Machine-learning estimates for possibly hypothetical materials (not first-principles results)

With ML-r²SCAN+rVV10, we obtain for Zr8H12FeKN8 (C2/c) a bulk modulus B of 96 GPa.
With ML-r2SCAN, we obtain for Au5HgGa4 (P4/mmm, #123) a bulk modulus B of 96 GPa.
With ML-r2SCAN, we obtain for Ca16Mg3Ga6Sn3Au2 (Imm2, #44) a bulk modulus B of 38.5 GPa.
Calculations on Al6PdGa5 (Imm2, #44) with ML-r2SCAN yield a bulk modulus B of 82 GPa.
With ML-r2SCAN, we obtain for RbTi4Zn2Fe24P16 (I4/mmm, #139) a bulk modulus B of 101 GPa.
Calculations on Th3Ag8GeTe12 (P-43m, #215) with ML-r²SCAN+rVV10 yield a bulk modulus B of 38.3 GPa.
With ML-r2SCAN, we obtain for Ba3Sc2O7 (I4/mmm, #139) a bulk modulus B of 104 GPa.
Calculations on Rh2HfIn (Fm-3m) with ML-r2SCAN yield a bulk modulus B of 189 GPa.
With ML-r2SCAN, we obtain for Ta3Ru8Sn5 (P4/mmm, #123) a bulk modulus B of 221 GPa.
With ML-r²SCAN+rVV10, we obtain for Cu4HfTe4 (P-43m, #215) a bulk modulus B of 59 GPa.
With ML-r2SCAN, we obtain for Ti3TaIn2 (P-3m1, #164) a bulk modulus B of 124 GPa.
Calculations on YNiP (P63/mmc) with ML-r2SCAN yield a bulk modulus B of 132 GPa.